Surrogate-model predictions

estimated r2SCAN+rVV10 predicts that a hexagonal Mg(0001)/cubic VRh3(110) junction has a work of separation of 3.5 J/m².